amorphous C77H23 at 1.823 g/cm³ by ML-r²SCAN+rVV10 (remark: a learned potential made the glass) -> formation energy per atom (E_form) 0.34 eV atom⁻¹
AlAs0.125P0.8125Sb0.0625/HgxZn1−xS (x = 0.375) heterojunction, coherently strained to (001)-oriented Ge by ML-HSE06 with spin–orbit coupling (remark: this method failed a lab check) -> VBO (AlAs0.125P0.8125Sb0.0625 − Hg0.375Zn0.625S) 0.58 eV
PbGeO3/Ba0.5Ca0.5Sn0.75Ti0.25O3 heterojunction, coherently strained to (001)-oriented Ca0.5Pb0.5TiO3 by an ML model of a dielectric-dependent hybrid with spin–orbit coupling (remark: this method failed a lab check) -> CBO (Ba0.5Ca0.5Sn0.75Ti0.25O3 − PbGeO3) 3.04 eV
melt-quenched amorphous Se54Ge35S11 by ML-HSE06 hybrid DFT (remark: a learned potential made the glass) -> predicted electronic band gap ignoring tail states 2.22 eV
CaZn2Sb2 (#164), Se(Sb), at the defect's most favorable μ limit by ML-r²SCAN+rVV10 with HSE06 band edges (remark: further charges may be stable) -> defect formation energy E^f for a mid-gap Fermi level 1.41 eV
Bi2Se3 (#62), P(Se) by an ML model of the study of a defect (r²SCAN+rVV10, against HSE06's band edges) (remark: further charges may be stable) -> defect formation energy E_f (E_F at midgap, most favorable chemical potentials) 0.82 eV
NaF(001)–Zn(0001) interface by ML-r²SCAN+rVV10 (remark: this method failed a lab check) -> W_sep 0.31 J m⁻²
YTa(PO4)2(SeO4) (#9) by ML-r2SCAN meta-GGA -> E_f -2.42 eV atom⁻¹
melt-quenched amorphous Ge42Te41Sb17 by ML-r²SCAN with HSE06's shift (remark: a learned potential made the glass; this method failed a lab check) -> predicted Tauc gap 0.35 eV
RbNaMgCl4 (#26) by ML-r2SCAN meta-GGA -> predicted energy gap 5.48 eV
Fd-3m Ge(110) on P21/c HfO2(10-1) by ML-r²SCAN+rVV10 with HSE06 band edges -> VBO (Ge − HfO2) 3.75 eV
GaP (#216), v(P), at the defect's most favorable μ limit by ML-r²SCAN+rVV10 with HSE06 band edges (remark: further charges may be stable) -> defect formation energy E^f for a mid-gap Fermi level 2.86 eV
Fm-3m BaTe(100) with a Fm-3m Ar(100) overlayer by ML-r²SCAN+rVV10 (remark: this method failed a lab check) -> W_sep 0.12 J m⁻²
CuNb3O6 (#65) by ML-HSE06 hybrid DFT -> predicted energy gap 0.00 eV
NbNi4Ir4 (P21), (20-1) surface by ML-r2SCAN meta-GGA -> vacuum work function 5.02 eV
melt-quenched amorphous MgO-SnO2-In2O3-ZnO (molar ratio 40.2:30.2:11.7:17.9) by ML-r²SCAN+rVV10 (remark: a learned potential made the glass) -> formation energy per atom (E_form) -2.08 eV atom⁻¹
PbTiO3/KNbO3 on BaTiO3(001) by an ML model of a dielectric-dependent hybrid with spin–orbit coupling (remark: this method failed a lab check) -> VBO (PbTiO3 − KNbO3) 0.98 eV
LaCuS2 (P21/c), Sb on S's site, in the growth that favours it most by ML-r²SCAN with HSE06 band edges (remark: further charges may be stable) -> defect formation energy E^f for a mid-gap Fermi level 1.60 eV
TiN(001) on YAlO3(010) (orthorhombic perovskite structure) by ML-r²SCAN+rVV10 with HSE06 band edges -> n-type Schottky barrier height 3.10 eV
Si2O(O2)3 (#166) by ML-r2SCAN meta-GGA -> effective mass of a hole (m*_h) 6.5 m0
melt-quenched amorphous TiO2-La2O3 (molar ratio 75.8:24.2) by ML-r²SCAN+rVV10 (remark: a learned potential made the glass) -> mass density 5.02 g/cm^3
ZnSnF6 (#148), O(F) by ML-r²SCAN with HSE06 band edges (remark: further charges may be stable) -> acceptor ionization energy (0/1-) 4.04 eV
Pnma NiSi(001) with a Fm-3m RbBr(100) overlayer by ML-r²SCAN+rVV10 (remark: this method failed a lab check) -> W_sep 0.43 J m⁻²
β-silicon nitride-type Si3N4(10−10)–Pd(111) interface by ML-r²SCAN+rVV10 with HSE06 band edges -> n-type Schottky barrier height 4.02 eV